# Surrogate-model predictions for materials that may not exist (not calculations)

Formula, Symmetry, Functional, k-linear conduction-band spin-splitting coefficient [eV Å]
RbKCdCl4, "I4mm, No. 107", ML-r²SCAN + SOC, 0.0712
C24H32Cl4Ta8O2Ge, "P-1, No. 2", ML-r²SCAN + SOC, 0.0000
SrDy2Ta2O9, "Aea2, No. 41", ML-r²SCAN + SOC, 0.1068
B4As3P, "I-42m, No. 121", ML-r²SCAN + SOC, 0.0321
Li2Cu2GeSe4, C2/m, ML-r²SCAN + SOC, 0.0000
Cs2YScTe4, "P2/m, No. 10", ML-r²SCAN + SOC, 0.0000
Rb3LaBi2S6, "C2/m, No. 12", ML-r²SCAN + SOC, 0.0000
BaSrZnSeS4, "Pnma, No. 62", ML-r²SCAN + SOC, 0.0000
Rb5H3S5O14, "P21, No. 4", ML-r²SCAN + SOC, 0.0673
Sr3Sc4O9, "R-3m, No. 166", ML-r²SCAN + SOC, 0.0000
LiAlC, "F-43m, No. 216", ML-r²SCAN + SOC, 0.0036
Si5H7N5O6, "P-1, No. 2", ML-r²SCAN + SOC, 0.0000